According to ML-HSE06 with spin–orbit coupling, Al0.5Ga0.5As0.9375P0.0625/Al0.875Ga0.125As on Al0.25Ga0.75As(110) (remark: this method failed a lab check) has a conduction band offset (Al0.875Ga0.125As relative to Al0.5Ga0.5As0.9375P0.0625) of -0.19 eV. According to ML-r2SCAN+U, the barium lead chromium oxide BaPbCr2O5 [P2_1/m, no. 11] has a predicted band gap Eg of 1.90 eV. At the ML-DFT (r2SCAN) level, a neutral missing nitrogen atom (v_N) in scandium tin nitride Sc3SnN [Cmcm, no. 63] (under nitrogen-rich conditions) shows an E_f of 4.87 eV. According to ML-hybrid DFT (HSE06), the C13H18N2O4(010) surface [Cc, no. 9] (from the bulk band edges) has a VBM depth below vacuum of 6.08 eV.